Machine-learning estimates, not calculations

Within estimated r2SCAN+rVV10, I4/mmm Ba$_{2}$HfS$_{4}$(001) with a P6$_{3}$/mmc Ti(10$\bar{1}$0) overlayer (remark: this method failed a lab check: work of separation) is found to have an interfacial work of separation of 1.55 J/m^2. Within estimated r2SCAN+rVV10, Fd-3m PrPt2(110) on R-3m KPrO2(10-14) (remark: this method failed a lab check: work of separation) is found to have an interfacial work of separation of 1.1 J/m^2. R$\bar{3}$c Al$_{2}$O$_{3}$(01$\bar{1}$2) with a Fm$\bar{3}$m Na$_{2}$Te(110) overlayer was studied in estimated r2SCAN+rVV10, where its interfacial work of separation equals 0.51 J/m^2. Fm$\bar{3}$m GeTe(110) with a Pnma SrHfO$_{3}$(001) overlayer was studied in estimated r2SCAN+rVV10, where its interfacial work of separation equals 1.11 J/m^2.